ScPd6SiAs3 (P-6m2) was studied in ML-r2SCAN meta-GGA, where its imaginary part of the interband dielectric function at 0.5 eV equals 73. Ga$_3$P$_2$O$_{10}$H$_2$ (P2$_1$/c, #14) was studied in ML-HSE06 hybrid DFT, where its real part of the refractive index equals 1.7. Within ML-r2SCAN, of the electrons alone, at long wavelengths, Lu$_2$Ba$_3$SO$_9$ (P-3m1, #164) is found to have a real part of the refractive index of 2.0. As$_6$PdRu$_2$Au$_3$ (Pmc2$_1$, #26) was studied in ML-r2SCAN meta-GGA, where its intensity reflection coefficient at 450 nm equals 50 %.